cubic ordered Na0.75K0.25NbO3 [Im-3] | ML-hybrid DFT (HSE06) (remark: without LO-TO splitting) | ω_max(Γ) 873 cm⁻¹